{"compound": "TlInSe2 (100) with a LuS (100) overlayer, fit 4", "method": "ML-r²SCAN+rVV10 with HSE06 band edges", "remark": "this method failed a lab check", "electron barrier [eV]": -0.27}